Machine-learning estimates, not calculations

[ML-r2SCAN+rVV10] monoclinic TaAs2(20-1) grown on monoclinic Nb2Se(001): work of interfacial separation = 1.8 J/m²
[ML-r2SCAN+rVV10] rhombohedral Zr3O(0001) grown on hexagonal WSe2(0001) (remark: this method failed a lab check: work of separation): work of interfacial separation = 1.9 J/m²
[ML-r2SCAN+rVV10] orthorhombic AlTaO4(010) grown on cubic RuSi(110): work of interfacial separation = 1.3 J/m²
[ML-r2SCAN+rVV10] hexagonal LiPd(0001) grown on ζ-Fe2N-type V2C(110): work of interfacial separation = 4 J/m²
[ML-r2SCAN+rVV10] P6/mmm YSi2(10-10) on F-43m ZnTe(110) (remark: this method failed a lab check: work of separation): work of interfacial separation = 0.5 J/m²
[ML-r2SCAN+rVV10] body-centered cubic Li(110) grown on cubic Mg2Si(111) (remark: this method failed a lab check: work of separation): work of interfacial separation = 1.1 J/m²
[ML-r2SCAN+rVV10] hcp Er(0001) grown on rutile-type IrO2(110): work of interfacial separation = 5.9 J/m²
[ML-r2SCAN+rVV10] Fm-3m SrS(100) on P-3m1 Ba3MgNb2O9(10-12): work of interfacial separation = 0.8 J/m²
[ML-r2SCAN+rVV10] orthorhombic Zr3AlN(021) grown on B2 TbZn(110): work of interfacial separation = 2.7 J/m²
[ML-r2SCAN+rVV10] rock-salt NbN(100) grown on orthorhombic CuSbS2(001) (remark: this method failed a lab check: work of separation): work of interfacial separation = 1.2 J/m²
[ML-r2SCAN+rVV10] tetragonal PdHg(111) grown on tetragonal K2HgO2(001) (remark: this method failed a lab check: work of separation): work of interfacial separation = 0.6 J/m²
[ML-r2SCAN+rVV10] Fm-3m K2PtCl6(111) on P-3m1 CaI2(0001): work of interfacial separation = 0.2 J/m²
[ML-r2SCAN+rVV10] CaF2-type NiSi2(111) grown on β-BaCu4S3(010) (remark: this method failed a lab check: work of separation): work of interfacial separation = 0.6 J/m²
[ML-r2SCAN+rVV10] monoclinic TaSb2(001) grown on hexagonal MoP(0001): work of interfacial separation = 4.2 J/m²
[ML-r2SCAN+rVV10] orthorhombic Ti3B4(001) grown on hexagonal K3Sb(0001) (remark: this method failed a lab check: work of separation): work of interfacial separation = 0.7 J/m²
[ML-r2SCAN+rVV10] Be(0001)/Si3N4(10−10) (β-silicon nitride structure) (remark: this method failed its lab check): work of separation (WoS) = 2.1 J/m²
[ML-r2SCAN+rVV10] cubic PtSn2(110) grown on rhombohedral RbSmS2(10-14) (remark: this method failed a lab check: work of separation): work of interfacial separation = 0.6 J/m²
[ML-r2SCAN+rVV10] rhombohedral Sr2NBr(0001) grown on rhombohedral RbLuS2(0001): work of interfacial separation = 0.3 J/m²
[ML-r2SCAN+rVV10] cubic TiW(100) [bcc (100)] grown on cubic LuPd(110): work of interfacial separation = 2.8 J/m²
[ML-r2SCAN+rVV10] cubic FeCo(110) grown on tetragonal Ga2AsP(112) [zincblende (110)] (remark: this method failed a lab check: work of separation): work of interfacial separation = 2.5 J/m²
[ML-r2SCAN+rVV10] cubic MgAl2O4(110) grown on tetragonal InGaP2(112) [zincblende (110)]: work of interfacial separation = 1.2 J/m²
[ML-r2SCAN+rVV10] tetragonal Zr3Te(101) grown on tetragonal Bi2O2Se(101) (remark: this method failed a lab check: work of separation): work of interfacial separation = 2.1 J/m²
[ML-r2SCAN+rVV10] Cmcm CrB(111) on P-6m2 NbN(10-10): work of interfacial separation = 2.7 J/m²
[ML-r2SCAN+rVV10] Cr(110) on Ti-ended Ti2SnC(0001) (211 MAX structure) (remark: this method has passed no lab check, and failed one on pairs that react): work of separation (WoS) = 4.5 J/m²